# Properties predicted by machine learning for possibly hypothetical materials (not first-principles results)

Q: What does ML-DFT (r2SCAN) give for Ti₅Bi₂ (Ibam, orthorhombic)?
A: The real part of the dielectric function at 633 nm is 3.

Q: What does ML-DFT (r2SCAN) give for Ti₂PdSb (P6₃/mmc, hexagonal)?
A: The real part of the dielectric function at 633 nm is 4.

Task: estimate the ML-DFT (r2SCAN) result for AlIr₃ (Pm3̄m, cubic).
Answer: real part of the dielectric function at 633 nm -4

Task: estimate the ML-DFT (r2SCAN) result for Ba₁₅Mn₂Si₂₁Ge₁₄Ru₃ (P4₂/mmc, tetragonal).
Answer: real part of the dielectric function at 633 nm 6

Task: estimate the ML-DFT (r2SCAN) result for WRh2Ir (Ama2).
Answer: real part of the dielectric function at 633 nm 18

Q: What does ML-DFT (r2SCAN) give for Zr₂Zn (Pnma, orthorhombic)?
A: The real part of the dielectric function at 633 nm is 0.

Q: What does ML-DFT (r2SCAN) give for Sr5Ag3 (I4/mcm)?
A: The real part of the dielectric function at 633 nm is -10.

Task: estimate the ML-DFT (r2SCAN) result for SrY₅ (P6₃mc, hexagonal).
Answer: real part of the dielectric function at 633 nm -1